# A fitted model's guesses for real and hypothetical materials (not simulated directly)

Task: estimate the ML-HSE06 + spin-orbit coupling result for In0.1875Al0.0625Ga0.75Sb/In0.375Al0.625Sb on In0.25Al0.75As(001) (remark: this method failed a lab check).
Answer: valence-band offset (In0.1875Al0.0625Ga0.75Sb minus In0.375Al0.625Sb) 0.20 eV

Q: What does ML-HSE06 + spin-orbit coupling give for the interface of ZnSe with GaPSb (Sb fraction 0.4375), pseudomorphic on In0.3125Ga0.6875P(001) (remark: this method failed a lab check)?
A: The valence-band offset (ZnSe minus GaP0.5625Sb0.4375) is -1.27 eV.

Task: estimate the ML-HSE06 + spin-orbit coupling result for the interface of GaAsP (P fraction 0.4375) with In0.625Ga0.375As0.875Sb0.125, pseudomorphic on In0.498Ga0.502As(001) (remark: this method failed a lab check).
Answer: valence-band offset (GaAs0.5625P0.4375 minus In0.625Ga0.375As0.875Sb0.125) -0.16 eV

Q: What does ML-HSE06 + spin-orbit coupling give for the interface of CdS with GaAsSb (Sb fraction 0.8125), pseudomorphic on ZnTe(001) (remark: this method failed a lab check)?
A: The valence-band offset (CdS minus GaAs0.1875Sb0.8125) is -1.77 eV.

Q: What does ML-HSE06 + spin-orbit coupling give for the interface of AlGaAs (Al fraction 0.9375) with In0.5Al0.125Ga0.375As0.8125P0.1875, pseudomorphic on GaAs(001) (remark: this method failed a lab check)?
A: The valence-band offset (Al0.9375Ga0.0625As minus In0.5Al0.125Ga0.375As0.8125P0.1875) is -0.53 eV.

Task: estimate the ML-HSE06 + spin-orbit coupling result for the interface of AlGaAs (Al fraction 0.0625) with In0.1875Al0.5Ga0.3125As0.4375P0.5625, pseudomorphic on Si0.59375Ge0.40625(001) (remark: this method failed a lab check).
Answer: valence-band offset (Al0.0625Ga0.9375As minus In0.1875Al0.5Ga0.3125As0.4375P0.5625) 0.51 eV

Q: What does ML-HSE06 + spin-orbit coupling give for the interface of GaAsSb (Sb fraction 0.3125) with InAlP (In fraction 0.3125), pseudomorphic on In0.125Ga0.875As(001) (remark: this method failed a lab check)?
A: The valence-band offset (GaAs0.6875Sb0.3125 minus In0.3125Al0.6875P) is 1.17 eV.

Task: estimate the ML-HSE06 + spin-orbit coupling result for In0.1875Ga0.8125As/In0.5625Al0.4375As0.6875Sb0.3125 on GaSb(001) (remark: this method failed a lab check).
Answer: valence-band offset (In0.1875Ga0.8125As minus In0.5625Al0.4375As0.6875Sb0.3125) 0.20 eV

Q: What does ML-HSE06 + spin-orbit coupling give for In0.125Ga0.875As0.6875P0.3125/In0.125Ga0.875As0.75Sb0.25 on GaSb(001) (remark: this method failed a lab check)?
A: The valence-band offset (In0.125Ga0.875As0.6875P0.3125 minus In0.125Ga0.875As0.75Sb0.25) is -0.14 eV.

Q: What does ML-HSE06 + spin-orbit coupling give for MgS/In0.5Ga0.5As0.1875P0.8125 on ZnSe(001) (remark: this method failed a lab check)?
A: The valence-band offset (MgS minus In0.5Ga0.5As0.1875P0.8125) is -2.19 eV.

Q: What does ML-HSE06 + spin-orbit coupling give for the interface of GaAsP (P fraction 0.4375) with In0.4375Al0.1875Ga0.375As, pseudomorphic on GaSb(001) (remark: this method failed a lab check)?
A: The valence-band offset (GaAs0.5625P0.4375 minus In0.4375Al0.1875Ga0.375As) is 0.18 eV.

Q: What does ML-HSE06 + spin-orbit coupling give for AlAs0.5625P0.4375/In0.0625Al0.625Ga0.3125As on AlAs(001) (remark: this method failed a lab check)?
A: The valence-band offset (AlAs0.5625P0.4375 minus In0.0625Al0.625Ga0.3125As) is -0.38 eV.

Q: What does ML-HSE06 + spin-orbit coupling give for the interface of InGaP (In fraction 0.1875) with GaAsP (P fraction 0.1875), pseudomorphic on GaAs(001) (remark: this method failed a lab check)?
A: The valence-band offset (In0.1875Ga0.8125P minus GaAs0.8125P0.1875) is -0.30 eV.

Task: estimate the ML-HSE06 + spin-orbit coupling result for Al0.75Ga0.25P/GaAs on In0.625Al0.375As(001) (remark: this method failed a lab check).
Answer: valence-band offset (Al0.75Ga0.25P minus GaAs) -0.62 eV

Q: What does ML-HSE06 + spin-orbit coupling give for the interface of In0.3125Ga0.6875As0.1875Sb0.8125 with AlAsSb (Sb fraction 0.8125), pseudomorphic on InP(110) (remark: this method failed a lab check)?
A: The valence-band offset (In0.3125Ga0.6875As0.1875Sb0.8125 minus AlAs0.1875Sb0.8125) is 0.57 eV.

Task: estimate the ML-HSE06 + spin-orbit coupling result for the interface of In0.75Ga0.25As0.4375P0.5625 with InAsP (P fraction 0.625), pseudomorphic on GaAs(001) (remark: this method failed a lab check).
Answer: valence-band offset (In0.75Ga0.25As0.4375P0.5625 minus InAs0.375P0.625) -0.04 eV

Q: What does ML-HSE06 + spin-orbit coupling give for the interface of AlGaSb (Al fraction 0.5) with InAsP (P fraction 0.1875), pseudomorphic on InP(001) (remark: this method failed a lab check)?
A: The valence-band offset (Al0.5Ga0.5Sb minus InAs0.8125P0.1875) is 0.62 eV.

Q: What does ML-HSE06 + spin-orbit coupling give for the interface of MgSTe (Te fraction 0.5625) with Al0.75Ga0.25As0.75Sb0.25, pseudomorphic on Hg0.5Mg0.5Se(001) (remark: this method failed a lab check)?
A: The valence-band offset (MgS0.4375Te0.5625 minus Al0.75Ga0.25As0.75Sb0.25) is -1.08 eV.

Task: estimate the ML-HSE06 + spin-orbit coupling result for the interface of In0.875Al0.125As0.25P0.75 with InGaAs (In fraction 0.8125), pseudomorphic on InP(001) (remark: this method failed a lab check).
Answer: valence-band offset (In0.875Al0.125As0.25P0.75 minus In0.8125Ga0.1875As) -0.46 eV

Q: What does ML-HSE06 + spin-orbit coupling give for the interface of In0.4375Al0.375Ga0.1875As with InAlP (In fraction 0.625), pseudomorphic on GaAs(001) (remark: this method failed a lab check)?
A: The valence-band offset (In0.4375Al0.375Ga0.1875As minus In0.625Al0.375P) is 0.57 eV.

Task: estimate the ML-HSE06 + spin-orbit coupling result for ZnTe/Cd0.1875Mg0.8125Se on Al0.9375Ga0.0625Sb(001) (remark: this method failed a lab check).
Answer: valence-band offset (ZnTe minus Cd0.1875Mg0.8125Se) 1.41 eV

Q: What does ML-HSE06 + spin-orbit coupling give for the interface of InAs with InAlAs (In fraction 0.4375), pseudomorphic on In0.5625Ga0.4375As(110) (remark: this method failed a lab check)?
A: The valence-band offset (InAs minus In0.4375Al0.5625As) is 0.46 eV.

Q: What does ML-HSE06 + spin-orbit coupling give for the interface of HgCdTe (Hg fraction 0.625) with MgSeTe (Te fraction 0.75), pseudomorphic on CdTe(110) (remark: this method failed a lab check)?
A: The valence-band offset (Hg0.625Cd0.375Te minus MgSe0.25Te0.75) is 0.97 eV.

Q: What does ML-HSE06 + spin-orbit coupling give for the interface of Al0.9375Ga0.0625As0.5P0.5 with In0.3125Al0.6875As0.5Sb0.5, pseudomorphic on GaAs(001) (remark: this method failed a lab check)?
A: The valence-band offset (Al0.9375Ga0.0625As0.5P0.5 minus In0.3125Al0.6875As0.5Sb0.5) is -1.19 eV.